Nb2Ir21B6 (space group Fm-3m)
functional: ML-r2SCAN
speed of sound (transverse waves): 2.83 km s⁻¹

TiCo2B (space group P2_1/c)
functional: ML-r2SCAN
speed of sound (transverse waves): 4.34 km s⁻¹

In3CoP4 (space group Pm)
functional: ML-r2SCAN
speed of sound (transverse waves): 2.78 km s⁻¹

Pt5AlSi (space group P4/mmm)
functional: ML-r2SCAN
speed of sound (transverse waves): 2.39 km s⁻¹

CaMg15SnSi7O32 (space group Cm)
functional: ML-r2SCAN
speed of sound (transverse waves): 4.95 km s⁻¹

Zr6SrIn (space group P4/mmm)
functional: ML-r2SCAN
speed of sound (transverse waves): 2.47 km s⁻¹

SrPd3Pt2 (space group P6/mmm)
functional: ML-r2SCAN
speed of sound (transverse waves): 2.20 km s⁻¹

BaCuSn (space group P-6m2)
functional: ML-r2SCAN
speed of sound (transverse waves): 1.79 km s⁻¹

Mg6Al2Zn21Mo (space group P4/mmm)
functional: ML-r2SCAN
speed of sound (transverse waves): 2.22 km s⁻¹

Ti4SnSe2S6 (space group R-3m)
functional: ML-r2SCAN
speed of sound (transverse waves): 2.77 km s⁻¹

MgVAlO4 (space group Cmcm)
functional: ML-r2SCAN+U
speed of sound (transverse waves): 4.65 km s⁻¹

GaCoPt3Au (space group P4/mmm)
functional: ML-r2SCAN
speed of sound (transverse waves): 1.88 km s⁻¹

BaVF7 (space group P2_1/m)
functional: ML-r2SCAN
speed of sound (transverse waves): 2.08 km s⁻¹

YMnInO5 (space group Cm)
functional: ML-r2SCAN+U
speed of sound (transverse waves): 3.40 km s⁻¹

SrMoCuGa (space group R3m)
functional: ML-r2SCAN
speed of sound (transverse waves): 2.26 km s⁻¹

Pd3Cu4Au4 (space group Cmmm)
functional: ML-r2SCAN
speed of sound (transverse waves): 1.72 km s⁻¹

Ag2Lu2Te3Se (space group C2)
functional: ML-r2SCAN+rVV10
speed of sound (transverse waves): 1.66 km s⁻¹

SrHfZr2NbAs4 (space group Pnma)
functional: ML-r2SCAN
speed of sound (transverse waves): 2.87 km s⁻¹

Y3NbN3 (space group Cmcm)
functional: ML-r2SCAN
speed of sound (transverse waves): 3.98 km s⁻¹

WAs (space group Pnma)
functional: ML-r2SCAN
speed of sound (transverse waves): 2.75 km s⁻¹

Si8C4O3N (space group R-3m)
functional: ML-r2SCAN
speed of sound (transverse waves): 5.83 km s⁻¹

SOs3B2 (space group P6/mmm)
functional: ML-r2SCAN
speed of sound (transverse waves): 3.19 km s⁻¹

Co2MnSbO6 (space group P1)
functional: ML-r2SCAN+U
speed of sound (transverse waves): 3.53 km s⁻¹

SnSe3 (space group P2_1/m)
functional: ML-r2SCAN+rVV10
speed of sound (transverse waves): 1.59 km s⁻¹